Estimated by a model fitted to DFT

Q: What does ML-predicted r2SCAN+rVV10 give for TiAlN2(001) [P4/mmm] [rock salt (100)] on a BaPd(010) [Cmcm] substrate?
A: The separation work is 0.89 J m-2.

Q: What does ML-predicted r2SCAN+rVV10 give for Cd(0001) bonded to Ru-ended RuSi(111) (remark: this method has passed no lab check, and failed one on pairs that react)?
A: The ideal work of separation (W_sep) is 2.23 J m-2.